The (11-20) facet of CuSnO<sub>3</sub> (R-3c) was studied in ML-r²SCAN, where its ionization energy equals 6.44 eV.

The (20-1) facet of Y<sub>3</sub>Al<sub>2</sub>InS<sub>9</sub> (Cm) was studied in ML-r2SCAN+rVV10, where its ionization energy equals 6.30 eV.

Within ML-r2SCAN+rVV10, the (001) facet of RbCaBr<sub>3</sub> (Pnma) is found to have an ionization energy of 7.02 eV.

The (11-20) facet of Sr<sub>2</sub>BiNbO<sub>6</sub> (R-3) was studied in ML-r2SCAN+rVV10, where its ionization energy equals 5.65 eV.

Within ML-r²SCAN, the (100) surface of NaLiTiSe3 (Pnma) is found to have an ionization energy of 4.40 eV.

Within ML-r²SCAN, the (110) facet of MgCaSe<sub>2</sub> (I-42d) is found to have an ionization energy of 5.87 eV.

Within ML-r2SCAN+rVV10, the (110) facet of CaHgTe<sub>2</sub> (I-42d) is found to have an ionization energy of 5.60 eV.

The (011) facet of Li<sub>2</sub>MoO<sub>4</sub> (Fddd) was studied in ML-r2SCAN+U, where its ionization energy equals 7.39 eV.